Estimated by a model fitted to DFT

| crystal | method | remark | ideal work of separation [J m-2] |
|---|---|---|---|
| Ba(110) on Na2O(110) | surrogate r2SCAN+rVV10 | this method failed a lab check: a work of adhesion's change between two substrates | 0.83 |
| tetragonal Mo5Si3(100) deposited on η′-Cu6Sn5(100) | surrogate r2SCAN+rVV10 | - | 3.23 |
| Mg(0001) on Zr-ended Zr2SnC(0001) | surrogate r2SCAN+rVV10 | this method has passed no lab check, and failed one on pairs that react | 2.4 |
| β′-TaRu(101) deposited on cubic Fe3O4(100) | surrogate r2SCAN+rVV10 | - | 3.4 |
| fcc Rh(111) deposited on δ-NbN(100) | surrogate r2SCAN+rVV10 | - | 3.72 |
| Zr(0001) on MoSi-ended Mo3Si(001) | surrogate r2SCAN+rVV10 | this method has passed no lab check, and failed one on pairs that react | 4.01 |
| Pmmn RuB2(110) on Fm-3m YSe(100) | surrogate r2SCAN+rVV10 | - | 1.98 |
| cubic Ge(111) deposited on trigonal CaMg2N2(10-11) | surrogate r2SCAN+rVV10 | - | 1.07 |
| trigonal ZrTe2(0001) deposited on α-Ti2Se(010) | surrogate r2SCAN+rVV10 | - | 1.22 |
| cubic LaS(100) deposited on monoclinic CuAl(11-2) | surrogate r2SCAN+rVV10 | - | 1.48 |
| Fm-3m Pd(100) on P63/mmc SrCuAs(0001) | surrogate r2SCAN+rVV10 | this method failed a lab check: work of separation | 1.4 |
| fluorite-type HgF2(100) deposited on cubic GaAs(100) | surrogate r2SCAN+rVV10 | - | 2.24 |
| CuPd(110) on TiSi-ended Ti5Si3(10−11) | surrogate r2SCAN+rVV10 | this method has passed no lab check, and failed one on pairs that react | 3.78 |
| cubic Mo3Ge(100) deposited on SiO2(110) (I-42d) | surrogate r2SCAN+rVV10 | this method failed a lab check: work of separation | 2.93 |
| hexagonal Cd(10-10) deposited on L12 VIr3(111) | surrogate r2SCAN+rVV10 | - | 2.84 |
| hexagonal NbB2(10-11) deposited on tetragonal Mo3B2(201) | surrogate r2SCAN+rVV10 | - | 4.49 |
| La(111) on CoSi2(111) | surrogate r2SCAN+rVV10 | this method has passed no lab check, and failed one on pairs that react | 3.49 |
| hexagonal Nb2GaC(0001) deposited on orthorhombic CaAg(010) | surrogate r2SCAN+rVV10 | - | 2.26 |
| cubic CdS(100) deposited on cubic InAs(100) | surrogate r2SCAN+rVV10 | - | 1.3 |
| Fd-3m NdMg2(111) on Pm-3m NiAl(111) | surrogate r2SCAN+rVV10 | - | 3.1 |
| P-3m1 Sb2Te(0001) on P63/mmc LiO(10-10) | surrogate r2SCAN+rVV10 | this method failed a lab check: work of separation | 0.26 |
| cubic RbCaF3(110) deposited on orthorhombic La3TaO7(001) | surrogate r2SCAN+rVV10 | - | 1.05 |
| tetragonal Mo5Si3(101) deposited on monoclinic TaSb2(10-1) | surrogate r2SCAN+rVV10 | - | 2.38 |
| Pm-3m SrMg(110) on P21/c Ca3WO6(10-1) | surrogate r2SCAN+rVV10 | this method failed a lab check: work of separation | 1.77 |
| tetragonal V3B2(110) deposited on orthorhombic Bi2SiO5(100) | surrogate r2SCAN+rVV10 | this method failed a lab check: work of separation | 4.84 |
| Zn(0001) on TaC(001) | surrogate r2SCAN+rVV10 | this method has passed no lab check, and failed one on pairs that react | 1.44 |
| hexagonal SrP(10-10) deposited on hexagonal BaAgP(11-20) | surrogate r2SCAN+rVV10 | - | 1.32 |
| tetragonal YB4(110) deposited on fcc Pb(111) | surrogate r2SCAN+rVV10 | - | 1.82 |
| monoclinic BiO2(11-1) deposited on tetragonal BPO4(100) | surrogate r2SCAN+rVV10 | - | 0.21 |
| Im-3m Li(111) on Cmcm MgTi2O5(001) | surrogate r2SCAN+rVV10 | this method failed a lab check: work of separation | 1.91 |
| hexagonal PdTe(10-11) deposited on bcc Ta(110) | surrogate r2SCAN+rVV10 | - | 3.05 |
| cubic ScB12(100) deposited on orthorhombic ZnGeN2(010) | surrogate r2SCAN+rVV10 | this method failed a lab check: work of separation | 3.53 |